Ir(001) on TiAl-ended Ti3AlN(001) (antiperovskite structure) / ML-r2SCAN+rVV10 (remark: this method failed a lab check) / work of separation: 5.65 J/m2
CsUZrTe5 [Pmma] / ML-r2SCAN+rVV10 / compression modulus: 27.1 GPa
junction between Al0.5Ga0.5Sb0.875P0.125 and AlGaAs (Al fraction 0.3125), coherently strained to (001)-oriented In0.5Al0.5As / ML-HSE06+SOC (remark: this method failed a lab check) / VBM of Al0.5Ga0.5Sb0.875P0.125 relative to Al0.3125Ga0.6875As: 0.50 eV
Th4Ir3C5 [C2/m], (101) slab / ML-r2SCAN / surface energy γ: 1.39 J/m2
HfTi7Mn2C10 [C2/m] / ML-r2SCAN / bare plasma frequency ω_pl: 2.84 eV
LaCuS2 [P21/c], (011) slab, from the bulk band edges / ML-r2SCAN / VBM depth below vacuum: 4.82 eV
Ra6Lu3Re3Pd2O21 [P-3m1], (0001) surface / ML-r2SCAN / VBM depth below vacuum: 3.40 eV
La [P63/mmc], dilute Sr solute / ML-r2SCAN / E_sol relative to the pure solute element: 0.42 eV
SiMoTeSeS2 [P63/mmc] / ML-r2SCAN+rVV10 / G: 25.4 GPa
Ca2SnSe4 [Pnma] / ML-r2SCAN+rVV10 / directionally averaged lattice thermal conductivity κ_l at 300 K for a monoisotopic composition (Peierls–Boltzmann equation, r2SCAN): 2.23 W/(m K)
Cu2CaSiSe4 [P-3m1], temperature: 300 / ML-r2SCAN+rVV10 / directionally averaged lattice thermal conductivity κ_l at 300 K for a monoisotopic composition (Peierls–Boltzmann equation, r2SCAN): 2.04 W/(m K)
Hf3Ga3C5 [P63/mmc], neutral C monovacancy (V_C), C-rich regime / ML-r2SCAN / defect formation enthalpy ΔH_f: 1.17 eV